Estimated by a model fitted to DFT

We ran surrogate r2SCAN+rVV10 on a praseodymium bromide (11-20) (P6_3/m)/sodium antimonide (0001) (P6_3/mmc) stack and found that its work of separation is 0.32 J m-2.